Estimated by a model fitted to DFT

film of tetragonal CdZnTe2(100) [zincblende (110)] on monoclinic BaBiO3(111) by ML-predicted r2SCAN+rVV10 => work of separation (WoS) 0.89 J/m2